{"compound": "P3121 BeF2(10-10) on P63mc InN(10-10)", "method": "ML-r2SCAN+rVV10 with HSE06 band edges", "valence offset (film less substrate) [eV]": -5.1}